Co(0001)/Mo-ended Mo3Si(110) interface
functional: ML-r²SCAN+rVV10
remark: this method failed a lab check
work of separation: 4.4 J m-2

Ag(001)/BaWO4(101) interface
functional: ML-r²SCAN+rVV10
remark: this method failed a lab check
work of separation: 0.4 J m-2